Values estimated by a neural network (not simulated directly)

With ML-PBEsol, we obtain for the (211) face of Sn3Nb4 in I-43d a surface energy σ of 1.59 J m-2.

Calculations on Pb2CrV2O9H in P21/m with ML-r2SCAN+U yield an effective mass of electrons of 5.8 m0.

With ML-r²SCAN, we obtain for the (10-13) face of Tl2CuTa3Se2 in P3m1 a surface energy σ of 0.63 J m-2.

With ML-r2SCAN+rVV10, we obtain for MgP2 in Pna21 (temperature: 300) a mean κ_lat at 300 K with no phonon–isotope scattering (r2SCAN phonon BTE) of 12.4 W/(m·K).

With ML-HSE06 + spin-orbit coupling, we obtain for In0.375Ga0.625As0.0625Sb0.9375/aluminum antimonide grown on In0.25Al0.75Sb(001) (remark: this method failed a lab check) an electron barrier from In0.375Ga0.625As0.0625Sb0.9375 into AlSb of 0.77 eV.

Calculations on Cs7Re7Ge3Mo8O55 in P2/m with ML-r2SCAN+U yield a predicted band gap Eg of 1.63 eV.

Calculations on the Pb_Ca + Ca_Pb antisite pair in Pb3CaSe4 in Cmmm (charge: 0) with ML-r2SCAN+rVV10 yield a ΔE for site exchange of a nearby atom pair of 0.00 eV.

Calculations on SiBCH glass (atomic ratio Si:B:C:H = 43:20:26:11, 2.275 g/cm3) with ML-r2SCAN+rVV10 (remark: a learned potential made the glass) yield a formation energy of 0.23 eV atom⁻¹.

Calculations on SnGaNaO2 in Pca21 with ML-r2SCAN+rVV10 yield a predicted band gap Eg of 1.12 eV.

With ML-r²SCAN, we obtain for Au2ZrK10O10 in P3m1 (remark: without LO-TO splitting) a highest optical phonon frequency at Γ of 652 cm⁻¹.

Calculations on monolayer SnS on Rh(100) with ML-r2SCAN+rVV10 yield a rigid work of separation of 3.02 J m-2.

With ML-r²SCAN, we obtain for Se0.49Ba0.27Pb0.24 glass (remark: a learned potential made the glass) a static relative permittivity εr of 20.7.